Estimated by a model fitted to DFT

| formula | space group | case | theory | remark | result |
|---|---|---|---|---|---|
| beta-gallia | C2/m, #12 | complex of an oxygen interstitial and lanthanum replacing gallium | surrogate HSE | shallow levels aren't counted | transition level above valence band (0/-2) 3.03 eV |
| gallium(III) nitride (GaN) | - | complex of sodium replacing gallium and cadmium replacing gallium | ML-estimated HSE | shallow levels aren't counted | transition level above valence band (-1/-2) 1.05 eV |
| BN | F-43m | Be on B's site next to interstitial Ni | surrogate HSE | shallow levels aren't counted | transition level above valence band (+1/0) 1.8 eV |
| β-silicon nitride | - | complex of a lithium interstitial and zinc replacing silicon | ML-predicted HSE | shallow levels aren't counted | transition level above valence band (+1/0) 0.06 eV |
| m-zirconium oxide | - | complex of a vanadium interstitial and hafnium replacing zirconium | surrogate HSE | shallow levels aren't counted | transition level above valence band (-1/-2) 5.15 eV |
| molybdenite (molybdenum(IV) sulfide) | P63/mmc, #194 | complex of aluminum replacing molybdenum and aluminum replacing molybdenum | ML-estimated HSE | shallow levels aren't counted | transition level above valence band (-1/-2) 0.28 eV |
| alpha-quartz silicon dioxide | P3221, #154 | complex of a chromium interstitial and nitrogen replacing oxygen | ML-HSE | shallow levels aren't counted | transition level above valence band (0/-1) 6.32 eV |
| zinc(II) oxide (ZnO) | - | complex of phosphorus replacing zinc and manganese replacing zinc | ML-HSE | shallow levels aren't counted | transition level above valence band (+3/+1) 1.75 eV |
| 3C-silicon carbide | - | complex of a hydrogen interstitial and silver replacing carbon | ML-HSE | shallow levels aren't counted | transition level above valence band (+1/0) 0.71 eV |
| zincblende SiGe | - | complex of a lithium interstitial and platinum replacing germanium, alloy in an ordered configuration | ML-predicted HSE | shallow levels aren't counted | transition level above valence band (0/-1) 0.66 eV |
| carbon (C) | Fd-3m, #227 | complex of a nickel interstitial and substitutional germanium | estimated HSE | shallow levels aren't counted | transition level above valence band (+1/0) 2.13 eV |
| rutile stannic oxide | P42/mnm, #136 | complex of magnesium replacing tin and chlorine replacing oxygen | estimated HSE | shallow levels aren't counted | transition level above valence band (+1/0) 0.7 eV |